Estimates, from a fitted model

Columns: ML-estimated bandgap [electron-volts]; ML-estimated ε_∞; ML-estimated Debye temperature [kelvins]; ML-estimated formation enthalpy [eV/atom]
BaCoBe2(BO3)2F2: 3.95 2.7 503 -2.90
CdSe0.36Te0.64: 1.40 6.8 167 -0.58
CsI0.96Br0.04: 5.99 3.0 125 -1.82
InAs0.95P0.05: 0.43 12 247 -0.30
CsErHgSe3: 2.47 5.8 151 -1.39
samarium disulfide: 1.97 8 315 -1.99
AgIn0.9Sn0.1O2: 2.99 4.7 293 -1.25
Cs2SeBr6: 2.19 4.6 125 -1.08